Estimates, from a fitted model

Columns: ML-estimated characteristic Debye temperature [K]; ML-estimated Young's modulus [gigapascals]
Al2 Cu2 La1 = 337 111
Ce₀.₉₅La₀.₀₅Cu₀.₉₇Sb₂ = 227 87
Au₀.₉₉Ag₀.₀₁ = 163 75
As3 Na2 Pt3 = 189 59
SmCoAs3 = 326 148
Fe2 O3 Rb1 = 343 80
YbTa2H4NO7 = 399 135
Mg0.91Ga0.09 = 370 55
S4 Y2 Zn1 = 312 76
Al20 Cr2 Lu1 = 457 135
Al1 Ca1 In2 = 239 60
Eu1 Ge4 In2 Mn2 = 258 106
SrCuNa = 176 19.2
Br2 La1 Rh2 = 185 57
Ag3Mg2IrO6 = 339 123
Ba5 Br2 Hf3 O25 P6 = 354 91
As2 Fe1 La1 = 287 108
I1 La2 N1 Na2 O9 = 320 66
Ag2 Hf1 = 249 128
SbIrSn4Si2 = 235 92
Mn₀.₈Ta₀.₂ = 396 235
Fe10 Sm1 W2 = 360 201
Nb₀.₀₉Mo₀.₉₁B₂ = 784 479
Ca4RuCd = 236 47.7